| crystal | method | result |
|---|---|---|
| interface of AlₓGa₁₋ₓN (x = 0.5625) with MgₓZn₁₋ₓO (x = 0.0625), strained to ZnO (0001) | ML-HSE06 with spin–orbit coupling | predicted bandgap of Al₀.₅₆₂₅Ga₀.₄₃₇₅N 3.74 eV |
| In0.8125Al0.1875As/In0.25Al0.75As0.75Sb0.25 on InP(001) | ML-HSE06 with spin–orbit coupling | predicted bandgap of In₀.₈₁₂₅Al₀.₁₈₇₅As 0.74 eV |
| ZnSe/In0.75Ga0.25As on In0.25Ga0.75As(001) | ML-HSE06 with spin–orbit coupling | predicted bandgap of ZnSe 2.20 eV |
| interface of ZnₓCd₁₋ₓSe (x = 0.875) with InₓGa₁₋ₓP (x = 0.9375), strained to Zn₀.₂₅Cd₀.₇₅Se (001) | ML-HSE06 with spin–orbit coupling | predicted bandgap of Zn₀.₈₇₅Cd₀.₁₂₅Se 1.68 eV |
| interface of ZnₓCd₁₋ₓSe (x = 0.375) with GaAs₁₋ₓSbₓ (x = 0.4375), strained to InP (001) | ML-HSE06 with spin–orbit coupling | predicted bandgap of Zn₀.₃₇₅Cd₀.₆₂₅Se 1.60 eV |
| In0.125Ga0.875P0.75Sb0.25/In0.5Al0.5As0.625P0.375 on GaAs(110) | ML-HSE06 with spin–orbit coupling | predicted bandgap of In₀.₁₂₅Ga₀.₈₇₅P₀.₇₅Sb₀.₂₅ 1.54 eV |
| interface of In₀.₃₁₂₅Al₀.₆₈₇₅As₀.₉₃₇₅P₀.₀₆₂₅ with InP, strained to InAs₀.₁₂₅P₀.₈₇₅ (001) | ML-HSE06 with spin–orbit coupling | predicted bandgap of In₀.₃₁₂₅Al₀.₆₈₇₅As₀.₉₃₇₅P₀.₀₆₂₅ 1.67 eV |
| interface of InₓGa₁₋ₓAs (x = 0.25) with Al₀.₃₁₂₅Ga₀.₆₈₇₅As₀.₇₅Sb₀.₂₅, strained to GaAs (110) | ML-HSE06 with spin–orbit coupling | predicted bandgap of In₀.₂₅Ga₀.₇₅As 0.98 eV |
| GaAs0.9375P0.0625/GaAs0.875Sb0.125 on InP(001) | ML-HSE06 with spin–orbit coupling | predicted bandgap of GaAs₀.₉₃₇₅P₀.₀₆₂₅ 0.67 eV |
| interface of InP₁₋ₓSbₓ (x = 0.4375) with Cd₀.₈₇₅Mg₀.₁₂₅S₀.₂₅Se₀.₇₅, strained to InAs (110) | ML-HSE06 with spin–orbit coupling | predicted bandgap of InP₀.₅₆₂₅Sb₀.₄₃₇₅ 0.539 eV |
| In0.1875Al0.1875Ga0.625As0.3125Sb0.6875/InAs on In0.625Al0.375As(001) | ML-HSE06 with spin–orbit coupling | predicted bandgap of In₀.₁₈₇₅Al₀.₁₈₇₅Ga₀.₆₂₅As₀.₃₁₂₅Sb₀.₆₈₇₅ 0.74 eV |
| interface of AlₓGa₁₋ₓAs (x = 0.6875) with In₀.₄₃₇₅Al₀.₃₁₂₅Ga₀.₂₅P, strained to Ge (110) | ML-HSE06 with spin–orbit coupling | predicted bandgap of Al₀.₆₈₇₅Ga₀.₃₁₂₅As 1.92 eV |
| interface of In₀.₄₃₇₅Ga₀.₅₆₂₅As₀.₇₅P₀.₂₅ with AlAs, strained to GaAs (110) | ML-HSE06 with spin–orbit coupling | predicted bandgap of In₀.₄₃₇₅Ga₀.₅₆₂₅As₀.₇₅P₀.₂₅ 1.10 eV |
| interface of In₀.₃₇₅Ga₀.₆₂₅As₀.₇₅P₀.₂₅ with InAs, strained to Ge (110) | ML-HSE06 with spin–orbit coupling | predicted bandgap of In₀.₃₇₅Ga₀.₆₂₅As₀.₇₅P₀.₂₅ 1.12 eV |
| interface of CdS₁₋ₓSeₓ (x = 0.375) with InAs₀.₃₇₅P₀.₃₇₅Sb₀.₂₅, strained to InAs (110) | ML-HSE06 with spin–orbit coupling | predicted bandgap of CdS₀.₆₂₅Se₀.₃₇₅ 1.61 eV |
| interface of InₓGa₁₋ₓAs (x = 0.375) with In₀.₁₂₅Al₀.₇₅Ga₀.₁₂₅Sb, strained to AlP (001) | ML-HSE06 with spin–orbit coupling | predicted bandgap of In₀.₃₇₅Ga₀.₆₂₅As 0.85 eV |
| interface of InP with Zn₀.₃₁₂₅Mg₀.₆₈₇₅Se₀.₃₁₂₅Te₀.₆₈₇₅, strained to GaSb (001) | ML-HSE06 with spin–orbit coupling | predicted bandgap of InP 0.95 eV |
| interface of Si with Si₁₋ₓGeₓ (x = 0.84375), strained to Ge (110) | ML-HSE06 with spin–orbit coupling | predicted bandgap of Si 0.82 eV |
| Cd0.3125Mg0.6875S/In0.6875Al0.3125P on InP(001) | ML-HSE06 with spin–orbit coupling | predicted bandgap of Cd₀.₃₁₂₅Mg₀.₆₈₇₅S 3.26 eV |
| In0.875Ga0.125As/AlSb on AlSb(001) | ML-HSE06 with spin–orbit coupling | predicted bandgap of In₀.₈₇₅Ga₀.₁₂₅As 0.172 eV |
| In0.5Ga0.5As0.875Sb0.125/InAs0.4375P0.5625 on In0.25Al0.75As(001) | ML-HSE06 with spin–orbit coupling | predicted bandgap of In₀.₅Ga₀.₅As₀.₈₇₅Sb₀.₁₂₅ 0.521 eV |
| interface of In₀.₂₅Ga₀.₇₅As₀.₆₂₅Sb₀.₃₇₅ with Hg₀.₅Zn₀.₅S₀.₃₁₂₅Se₀.₆₈₇₅, strained to InP (001) | ML-HSE06 with spin–orbit coupling | predicted bandgap of In₀.₂₅Ga₀.₇₅As₀.₆₂₅Sb₀.₃₇₅ 0.520 eV |
| interface of InₓGa₁₋ₓAs (x = 0.125) with Al₀.₅₆₂₅Ga₀.₄₃₇₅As₀.₅Sb₀.₅, strained to GaAs (001) | ML-HSE06 with spin–orbit coupling | predicted bandgap of In₀.₁₂₅Ga₀.₈₇₅As 1.08 eV |
| interface of GaP₁₋ₓSbₓ (x = 0.6875) with InAs₁₋ₓPₓ (x = 0.5625), strained to GaSb (001) | ML-HSE06 with spin–orbit coupling | predicted bandgap of GaP₀.₃₁₂₅Sb₀.₆₈₇₅ 0.436 eV |